Zn28.7Si7.9Al4.9Ga2.6O55.8 glass; ML-DFT (r2SCAN) (remark: a learned potential made the glass); static dielectric constant 10.1